According to ML-HSE06 with spin–orbit coupling, an Al0.1875In0.8125P/AlSb0.625As0.375 heterostructure, pseudomorphic on GaAs(001) (remark: this method failed a lab check) has a barrier height for holes going from In0.8125Al0.1875P to AlAs0.375Sb0.625 of -0.9 eV.